Approximate values from a learned model for possibly hypothetical materials:

## Bi2Te3 monolayer in contact with Cd (10-10)
ML-r2SCAN+rVV10 with HSE06 band edges results
remark: this method failed a lab check
n-SBH: -0.74 eV

## InSe monolayer in contact with Cu (110)
ML-r2SCAN+rVV10 with HSE06 band edges results
remark: this method failed a lab check
n-SBH: 0.18 eV

## HfSe2 monolayer in contact with NbC (100)
ML-r2SCAN+rVV10 with HSE06 band edges results
remark: this method failed a lab check
n-SBH: 0.19 eV

## monolayer InSe on Sc(10-10)
ML-r2SCAN+rVV10 with HSE06 band edges results
remark: this method failed a lab check
n-SBH: 0.94 eV

## monolayer GeS on Nb(100)
ML-r2SCAN+rVV10 with HSE06 band edges results
remark: this method failed a lab check
n-SBH: 1.15 eV

## monolayer GaTe on ZrN(100)
ML-r2SCAN+rVV10 with HSE06 band edges results
remark: this method failed a lab check
n-SBH: 0.30 eV

## monolayer MoS2 on Sb(0001)
ML-r2SCAN+rVV10 with HSE06 band edges results
remark: this method failed a lab check
n-SBH: 0.21 eV

## WSSe monolayer (S side down) in contact with Sb (0001)
ML-r2SCAN+rVV10 with HSE06 band edges results
remark: this method failed a lab check
n-SBH: 0.26 eV

## TiS3 monolayer in contact with Ru (0001)
ML-r2SCAN+rVV10 with HSE06 band edges results
remark: this method failed a lab check
n-SBH: 0.09 eV

## PdSe2 monolayer in contact with Rh (111)
ML-r2SCAN+rVV10 with HSE06 band edges results
remark: this method failed a lab check
n-SBH: 1.02 eV

## SnSe monolayer in contact with Mo (100)
ML-r2SCAN+rVV10 with HSE06 band edges results
remark: this method failed a lab check
n-SBH: 0.64 eV

## monolayer α-In2Se3 (tetrahedral In down) on Co(10-10)
ML-r2SCAN+rVV10 with HSE06 band edges results
remark: this method failed a lab check
n-SBH: 0.20 eV

## monolayer MoSi2N4 on VN(100)
ML-r2SCAN+rVV10 with HSE06 band edges results
remark: this method failed a lab check
n-SBH: 0.17 eV

## GaTe monolayer in contact with Ca2N
ML-r2SCAN+rVV10 with HSE06 band edges results
remark: this method failed a lab check
n-SBH: 0.48 eV

## PdSe2 monolayer in contact with Cu (111)
ML-r2SCAN+rVV10 with HSE06 band edges results
remark: this method failed a lab check
n-SBH: 0.91 eV

## monolayer MoTe2 on Bi(01-12)
ML-r2SCAN+rVV10 with HSE06 band edges results
remark: this method failed a lab check
n-SBH: 0.51 eV

## PbI2 monolayer in contact with TiSe2
ML-r2SCAN+rVV10 with HSE06 band edges results
remark: this method failed a lab check
n-SBH: 1.26 eV

## SnSe2 monolayer in contact with NbN (100)
ML-r2SCAN+rVV10 with HSE06 band edges results
remark: this method failed a lab check
n-SBH: 0.02 eV

## InSe monolayer in contact with NiSi2 (110)
ML-r2SCAN+rVV10 with HSE06 band edges results
remark: this method failed a lab check
n-SBH: 0.52 eV

## PbI2 monolayer in contact with ZrSiS
ML-r2SCAN+rVV10 with HSE06 band edges results
remark: this method failed a lab check
n-SBH: 0.59 eV

## MoSe2 monolayer in contact with Cd (10-10)
ML-r2SCAN+rVV10 with HSE06 band edges results
remark: this method failed a lab check
n-SBH: 0.55 eV

## SnS monolayer in contact with NbS2
ML-r2SCAN+rVV10 with HSE06 band edges results
remark: this method failed a lab check
n-SBH: 1.88 eV

## monolayer SnO on Re(10-10)
ML-r2SCAN+rVV10 with HSE06 band edges results
remark: this method failed a lab check
n-SBH: 1.77 eV

## monolayer h-BN on NiSi2(111)
ML-r2SCAN+rVV10 with HSE06 band edges results
remark: this method failed a lab check
n-SBH: 3.20 eV